Learned estimates of DFT results for real and hypothetical materials (not simulated directly):

Within ML-DFT-r2SCAN, glassy Mo–W–Al (43 at.% Mo, 43 at.% W and 14 at.% Al) (remark: a learned potential made the glass) is found to have a volumetric mass density of 12.95 g/cc.

Within ML-r²SCAN+rVV10, amorphous Te42Pb41K17 oxide (remark: a learned potential made the glass) is found to have a volumetric mass density of 6.43 g/cc.

Si-Al-O-N glass (cation ratio Si:Al = 69:31, N/(N+O) = 0.42) was studied in ML-r²SCAN+rVV10 (remark: a learned potential made the glass), where its volumetric mass density equals 2.84 g/cc.

Within ML-r²SCAN+rVV10, Ta–Te–Se–S glass (14 at.% Ta, 7 at.% Te, 61 at.% Se and 18 at.% S) (remark: a learned potential made the glass) is found to have a volumetric mass density of 4.78 g/cc.

Within ML-r²SCAN+rVV10, Hf–Se glass (7 at.% Hf and 93 at.% Se) (remark: a learned potential made the glass) is found to have a volumetric mass density of 4.50 g/cc.

Ge–As–Te–S glass (26 at.% Ge, 10 at.% As, 44 at.% Te and 20 at.% S) was studied in ML-r²SCAN+rVV10 (remark: a learned potential made the glass), where its volumetric mass density equals 4.71 g/cc.

glassy Ir–Hf–B (64 at.% Ir, 8 at.% Hf and 28 at.% B) was studied in ML-DFT-r2SCAN (remark: a learned potential made the glass), where its volumetric mass density equals 15.91 g/cc.

amorphous Ge33Sb18Se49 was studied in ML-r²SCAN+rVV10 (remark: a learned potential made the glass), where its volumetric mass density equals 4.97 g/cc.